These calculated values have been blurred a little, so none is exact

| Crystal | Space group | System | Theory | Remark | Result |
|---|---|---|---|---|---|
| cubic diamond (C) | - | nearest-neighbour configuration of Ge at a site normally held by C and B occupying one C site | approximate HSE06 | - | energy gain upon B_C(-1) + Ge_C(0) + 2 h⁺ → B_C–Ge_C(+1) 0.93 eV |
| zinc-blende InP | - | nearest-neighbor pair of a V_In vacancy and a Si atom occupying an In site | approximate HSE06 | Si_In–v_In can rearrange into a lower defect; v_In can rearrange into a lower defect | pair binding energy at total charge -1 0.9 eV |
| wurtzite GaN | P63mc | nearest-neighbour pair of Mn occupying one Ga site and F substituting for N | approximate HSE06 | - | binding energy (positive if they attract) (F_N(+2) + Mn_Ga(0) → F_N–Mn_Ga(+2)) 0.55 eV |
| zinc-blende CdTe | - | Cl_Te-H_i complex | approximate HSE06 | - | binding energy at E_F = mid-gap -0.06 eV |
| Hf0.5Zr0.5O2 in hafnia's polar orthorhombic form, with Hf and Zr in alternate (001) planes | - | Y on the Zr sublattice paired with substitutional Ga on the Hf site at nearest-neighbour distance | approximate HSE06 | - | binding energy of the pair in charge state -2 -0.07 eV |
| silicon | - | 1NN complex of C on the Si sublattice with the C-on-Si substitution | approximate HSE06 | - | pair binding energy (C_Si(0) + C_Si(0) + e⁻ → C_Si–C_Si(-1)) -0.65 eV |
| InGaZnO4 | P2/m | W substituting for In and the In monovacancy on neighbouring sites, an ordered alloy | approximate HSE06 | W_In(+3) may not be converged | charge-conserving binding energy for W_In(+3) + v_In(-1) → W_In–v_In(+2) 1.75 eV |
| bixbyite In2O3 | - | F at an interstitial site in the first coordination shell of the Mg-on-In substitution | approximate HSE06 | Mg_In–F_i can rearrange into a lower defect; F_i can rearrange into a lower defect | complex binding energy for total charge -1 0.3 eV |
| zircon-type HfSiO4 | - | complex of a vacant O site and a V_Si vacancy | approximate HSE06 | v_O–v_Si can rearrange into a lower defect; v_Si(0) can rearrange into a lower defect; v_Si can rearrange into a lower defect | binding energy in the neutral charge state 6.29 eV |
| ZrSiO4 | I41/amd | fluorine replacing an oxygen atom next to substitutional lanthanum on the zirconium sublattice | approximate HSE06 | - | binding energy in the neutral charge state 5.48 eV |
| monoclinic HfO2 | - | nearest-neighbour pair of a single Sc atom replacing Hf and F occupying one O site | approximate HSE06 | - | binding energy for E_F pinned at mid-gap 0.77 eV |
| zinc-blende GaAs | - | Mg on Ga's site next to a vacancy of As | approximate HSE06 | v_As can rearrange into a lower defect | binding energy in the neutral charge state 1.45 eV |
| α-Al2O3 | - | 1NN complex of the Mg_Al substitutional defect with the O vacancy | approximate HSE06 | - | binding energy with pair and constituents neutral 3.84 eV |
| bixbyite Y2O3 | - | Hf replacing an Y atom beside Ge in place of one Y atom | approximate HSE06 | some electrons of Ge_Y(-2) may be the host's own | binding energy of the -1 complex 1.3 eV |
| 4H-SiC | P63mc | Be_Si-Ti_Si pair | approximate HSE06 | - | binding energy at E_F = the valence band's top 0.17 eV |
| wurtzite ZnO | P63mc | Mg on Zn's site next to S on O's site | approximate HSE06 | - | binding energy (positive if they attract) (Fermi level at mid-gap) -0.27 eV |
| rutile GeO2 | - | single As atom replacing Ge as a nearest neighbour of Al substituting for Ge | approximate HSE06 | - | Fermi-level-dependent binding energy at the conduction band's bottom 0.35 eV |
| m-ZrO2 | - | nearest-neighbor pair of Ga substituting for Zr and substitutional Al on the Zr sublattice | approximate HSE06 | - | pair binding energy (Al_Zr(-1) + Ga_Zr(-1) → Al_Zr–Ga_Zr(-2)) 0.33 eV |
| β-Si3N4 | - | Mg_Si substitutional defect as a nearest neighbour of the B-on-Si substitution | approximate HSE06 | - | binding energy (positive if they attract) (B_Si(-1) + Mg_Si(-1) → B_Si–Mg_Si(-2)) 0.29 eV |
| rock-salt MgO | - | Mg vacancy beside an Al_Mg substitution | approximate HSE06 | - | binding energy (positive if they attract) (between neutral defects) 6.59 eV |
| wurtzite AlN | - | interstitial N directly beside substitutional B on the Al site | approximate HSE06 | - | association energy for B_Al(+1) + N_i(+2) → B_Al–N_i(+3) 1.9 eV |
| β-Ga2O3 | - | nearest-neighbour pair of a single Hf atom replacing Ga and a vacant O site | approximate HSE06 | Hf_Ga–v_O(+3) has rearranged away from the named sites | association energy for Hf_Ga(+1) + v_O(+2) → Hf_Ga–v_O(+3) -0.58 eV |
| wurtzite BeO | - | single H interstitial and a single B atom replacing Be side by side | approximate HSE06 | - | neutral binding energy 5.09 eV |
| rhombohedral perovskite LaAlO3 | - | complex of substitutional F on the O sublattice and N in place of one O atom | approximate HSE06 | - | pair binding energy at total charge +5 -0.1 eV |